A fitted model's guesses for real and hypothetical materials.

Calculations on V2GeRu (P4/mmm) with ML-r2SCAN yield a μ_0M_s of 0.031 T.
Calculations on CaLa2F8 (C2/m) with ML-r2SCAN yield a predicted smallest same-k valence-to-conduction gap with SOC of 7.18 eV.
Calculations on Sn4Ag3NiMg3Ca2Li (P2/m) with ML-r2SCAN yield an ε2 at 633 nm of 15.2.
With ML-r2SCAN, we obtain for SrZnAgMoPd5W (Cm) a real part of the dielectric function at 633 nm of 0.5.